ML estimates for known or invented materials:

| Formula | Symmetry | Case | Functional | Electron effective mass [m₀] |
|---|---|---|---|---|
| C4H12SiN2O4 | P21/c | - | ML-r2SCAN+rVV10 | 4.0 |
| C$_{12}$H$_{30}$N$_{4}$O$_{4}$ | P-1, triclinic | - | ML-r2SCAN+rVV10 | 3.6 |
| C8H10O5 | P21 | - | ML-r2SCAN | 8.3 |
| monoclinic sodium hexafluoroscandate | - | - | ML-r2SCAN | 10.7 |
| BaAu$_{2}$F$_{8}$ | I422, tetragonal | - | ML-r2SCAN | 4.9 |
| Sr3In(BO3)3 | R-3 | carriers: electrons | ML-HSE06 with spin-orbit coupling where it matters | 0.56 |
| LaBi3S6 | P21/m | - | ML-r2SCAN+rVV10 | 0.69 |
| lead diselenide | Pa-3, cubic | - | ML-r2SCAN+rVV10 | 0.90 |
| Ba9O32Pu3UZn3 | P21/c | - | ML-r2SCAN | 30 |
| AuSiNS | Pccn, orthorhombic | - | ML-r2SCAN | 0.43 |
| ScAlSiO5 | P-4m2 | - | ML-r2SCAN+rVV10 | 1.46 |
| CaTl$_{2}$SnBr$_{3}$Cl$_{3}$ | R-3m, rhombohedral | - | ML-r2SCAN+rVV10 | 0.57 |
| CuMnP$_{2}$O$_{7}$ | C2, monoclinic | - | ML-r2SCAN+U | 6.0 |
| Ba$_{3}$Ca$_{2}$MnP$_{4}$ | P3, trigonal | - | ML-r2SCAN | 0.88 |
| Ca$_{2}$Mg(BS$_{3}$)$_{2}$ | C2/m, monoclinic | - | ML-r2SCAN+U | 0.73 |
| Sn$_{4}$(CO$_{3}$)Cl$_{6}$·H$_{2}$O | P2$_{1}$/m, monoclinic | - | ML-r2SCAN+rVV10 | 1.21 |